Surrogate-model predictions

rutile SnO2, antimony-yttrium pair (SbSn–YSn) | ML-estimated HSE06 | binding energy (positive if they attract) (between neutral defects): 2.71 eV
rutile TiO2 (P42/mnm, no. 136), chlorine-titanium pair (Cl_O–Ti_i) | ML-estimated HSE06 | binding energy (positive if they attract) (Cl_O(+1) + Ti_i(0) → Cl_O–Ti_i(+1)): 0.05 eV
HfSiO4 (I41/amd), Ba on Hf's site next to Si on Hf's site | surrogate HSE06 | binding energy (positive if they attract) (Fermi level at mid-gap): 0.85 eV
low quartz (SiO2), antimony-tellurium pair (SbSi–TeO) | estimated HSE06 | binding energy (positive if they attract) (Sb_Si(-1) + Te_O(0) → Sb_Si–Te_O(-1)): 1.45 eV
bixbyite In2O3, gallium-sodium pair (GaIn–NaIn) | ML-HSE06 | binding energy (positive if they attract) (Ga_In(0) + Na_In(-2) → Ga_In–Na_In(-2)): 0.11 eV
2H-WS2 (P63/mmc), Al on W's site next to Si on W's site | ML-predicted HSE06 | binding energy (positive if they attract) (between neutral defects): 0.25 eV
wurtzite AlN (P63mc), Na on Al's site next to S on N's site | ML-estimated HSE06 | binding energy (positive if they attract) (Fermi level at the valence band's top): 0.52 eV
rhombohedral LaAlO3 (R-3c), Sr on La's site next to interstitial Li | ML-HSE06 | binding energy (positive if they attract) (between neutral defects): 5.35 eV
zinc blende GaAs, copper-carbon pair (Cu_Ga–C_i) | ML-predicted HSE06 | binding energy (positive if they attract) (between neutral defects): 1.54 eV
α-Al2O3 (R-3c), Be on Al's site next to Mg on Al's site | ML-HSE06 | binding energy (positive if they attract) (Be_Al(+1) + Mg_Al(0) → Be_Al–Mg_Al(+1)): 0.75 eV
zinc-blende SiGe (F-43m), Al on Si's site next to interstitial Ge, an ordered alloy | estimated HSE06 | binding energy (positive if they attract) (Fermi level at the valence band's top): 0.98 eV
2H-MoS2 (P63/mmc), Si on Mo's site next to Y on Mo's site | ML-predicted HSE06 | binding energy (positive if they attract) (between neutral defects): 0.64 eV
HfZrO4 (Pc, no. 7), aluminum-sodium pair (AlHf–NaHf), an ordered alloy | ML-HSE06 | binding energy (positive if they attract) (Al_Hf(-1) + Na_Hf(-1) → Al_Hf–Na_Hf(-2)): 0.98 eV
zinc blende GaP (F-43m, no. 216), carbon-sodium pair (CP–NaGa) | estimated HSE06 | binding energy (positive if they attract) (C_P(-1) + Na_Ga(0) → C_P–Na_Ga(-1)): 0.53 eV
β-Ga2O3 (C2/m, no. 12), arsenic-zinc pair (AsGa–ZnGa) | surrogate HSE06 | binding energy (positive if they attract) (As_Ga(+2) + Zn_Ga(-1) → As_Ga–Zn_Ga(+1)): 1.01 eV
monoclinic HfO2, manganese atom occupying a hafnium lattice site paired with a vanadium interstitial | ML-estimated HSE06 | binding energy (positive if they attract) (between neutral defects): 4.72 eV